# Learned estimates of DFT results for materials that may not exist (not first-principles results)

ML-r2SCAN gives LiBiS2(010) (Pna2_1) an ionization potential of 5.69 eV.

ML-r2SCAN predicts that the (130) surface of BaYCuS3 (Cmcm) has an ionization potential of 4.02 eV.

ML-r²SCAN+rVV10 gives double perovskite Sr2CdTeO6(010) an ionization potential of 6.27 eV.

ML-r2SCAN predicts that Bi3InS7(130) (C222_1) has an ionization potential of 5.18 eV.

ML-r2SCAN predicts that CdClF5(001) (P2_1/m) has an ionization potential of 8.59 eV.

ML-r²SCAN+rVV10 gives AcOCl(001) (P4/nmm) an ionization potential of 7.12 eV.

ML-r2SCAN predicts that PbLa2TiO7(010) (Imma) has an ionization potential of 5.75 eV.

ML-r2SCAN predicts that the (011) surface of SnMo2O8 (P21/c) has an ionization potential of 8.83 eV.